# A fitted model's guesses for real and hypothetical materials

ML-r2SCAN+rVV10 gives TiWO$_{5}$ (Cc) a crystallographic density D$_{x}$ of 6.29 g/cm^3. ML-r²SCAN predicts that La$_{2}$Ni$_{3}$AgBi$_{4}$ (P-4m2) has an imaginary relative permittivity (2nk) at 633 nm of 18.7. ML-r²SCAN predicts that NaAu$_{3}$Al$_{4}$ (P4/mmm) has an imaginary part of the dielectric constant due to interband transitions at 3 eV of 10.4. ML-r2SCAN+rVV10 gives Ba$_{11}$Al$_{2}$Zn$_{3}$As$_{12}$ (Ama2) (temp. 300 K) a median heat-carrier MFP of 32.4 nm. ML-r2SCAN + SOC gives Na$_{2}$AgAs (Fm-3m) a conduction band spin-splitting energy of 0.0 meV. ML-r²SCAN predicts that La3TiRhAu (P-3m1) has an imaginary part of the dielectric constant due to interband transitions at 3 eV of 10.5. ML-r2SCAN+rVV10 predicts that Tb$_{2}$AgZn (P4/mmm) has a Poisson ratio (ν) of 0.303. ML-r2SCAN+rVV10 with HSE06 band edges gives a $\mathrm{C_{P}}$ center in Sr$_{2}$AuP (Cmcm) (at the chemical potential limit most favorable to the defect) (remark: further charges may be stable) an energy of formation for net charge +1 with the electron chemical potential at the VBM of 3.13 eV. ML-r²SCAN gives CoOs5 (Cmmm) a maximum spin moment within an atomic sphere of 1.53 μ_B. ML-r²SCAN gives Sc$_{3}$RuAl$_{3}$Sn$_{2}$ (P-62m) a real permittivity ε′ at 633 nm of 9.7. ML-r2SCAN+rVV10 and r2SCAN gives Mg$_{3}$MnTe$_{4}$ (Pmn2$_{1}$) a hole polaron effective mass of 1.66 m₀. ML-r²SCAN gives Na2NpHfN4 (P2/m) an energy separation to the next conduction band of the same spin of 0.09 eV.